A fitted model's guesses for possibly hypothetical materials (not calculations):

According to ML-r²SCAN+U and HSE06, monoclinic Al3V4CoO16 (space group C2) has an integrated IR intensity (strongest peak) of 5055 km/mol.
At the ML-r²SCAN+U level, orthorhombic Sc9V6C5O10 (space group Cmcm) shows a volume scaling exponent of the magnetic moment of 1.43.